Estimated by a model fitted to DFT

Compound	Theory	Remark	Work of separation [J/m²]
cubic Co$_{2}$FeAl (110)/cubic Pt (100) stack	ML-estimated r²SCAN+rVV10	-	4.83
cubic Co (110)/cubic LaNi$_{2}$ (110) stack	ML-estimated r²SCAN+rVV10	-	3.94
P6/mmm TaB2(10-11) on C2/m In2Si2O7(010)	ML-estimated r²SCAN+rVV10	this method failed a lab check: work of separation	1.4
hexagonal Pt$_{2}$Ge (10$\bar{1}$0)/tetragonal Ir$_{3}$Si (110) stack	ML-estimated r²SCAN+rVV10	-	4.09
Fm-3m Ag(100) on P6/mmm YbSi2(11-20)	ML-estimated r²SCAN+rVV10	-	1.64
cubic Al (100)/hexagonal ThNi$_{2}$ (0001) stack	ML-estimated r²SCAN+rVV10	-	4.25
Pm-3m KMgF3(110) on Fd-3m MgAl2O4(110)	ML-estimated r²SCAN+rVV10	-	2.09
tetragonal PtS (101)/cubic Rb$_{2}$O (110) stack	ML-estimated r²SCAN+rVV10	-	1.09
orthorhombic BaPd (010)/cubic ScPdSb (110) stack	ML-estimated r²SCAN+rVV10	this method failed a lab check: work of separation	1.31
trigonal Co$_{2}$AlSi$_{2}$ (0001)/tetragonal Ti$_{4}$O$_{5}$ (101) stack	ML-estimated r²SCAN+rVV10	-	3.68
cubic Ac (110)/orthorhombic LaAsTe (001) stack	ML-estimated r²SCAN+rVV10	this method failed a lab check: work of separation	1.48
cubic NdZn (100)/hexagonal CdSe (10$\bar{1}$0) stack	ML-estimated r²SCAN+rVV10	this method failed a lab check: work of separation	1.63